- P21/m TiS3(001) on Fm-3m NaF(100): ML-r²SCAN+rVV10 interface dipole 0.04 eV